Approximate values from a learned model for known or invented materials (not simulated directly).

We ran ML-r²SCAN+rVV10 on amorphous SiN1.439 (ρ = 3.050 g/cm³) (remark: a learned potential made the glass) and found that its modulus of elasticity is 308 GPa.

We ran ML-r²SCAN+rVV10 on amorphous Lu–Zr–Ta–O (17.1 at.% Lu, 15.7 at.% Zr, 2.9 at.% Ta and 64.3 at.% O) (remark: a learned potential made the glass) and found that its modulus of elasticity is 128 GPa.

When amorphous Fe51Co20Si17B12 is calculated with ML-r²SCAN (remark: a learned potential made the glass; the modulus is about 15% above a fully relaxed glass's), the modulus of elasticity is 170 GPa.

We ran ML-r²SCAN+rVV10 on amorphous GeSiS (atomic ratio Ge:Si:S = 48:9:43) (remark: a learned potential made the glass) and found that its modulus of elasticity is 40.5 GPa.

When amorphous In–Sn–Ga–O (21.2 at.% In, 11 at.% Sn, 5.7 at.% Ga and 62.2 at.% O) is calculated with ML-r²SCAN+rVV10 (remark: a learned potential made the glass), the modulus of elasticity is 115 GPa.

We ran ML-r²SCAN+rVV10 on amorphous Sn–In–O (23.6 at.% Sn, 11.6 at.% In and 64.7 at.% O) (remark: a learned potential made the glass) and found that its modulus of elasticity is 122 GPa.

When amorphous Y–Si–O (35.3 at.% Y, 3.9 at.% Si and 60.8 at.% O) is calculated with ML-r²SCAN+rVV10 (remark: a learned potential made the glass), the modulus of elasticity is 110 GPa.

We ran ML-r²SCAN+rVV10 on amorphous Mg31Al60C9 at 2.492 g/cm³ (remark: a learned potential made the glass) and found that its modulus of elasticity is 95 GPa.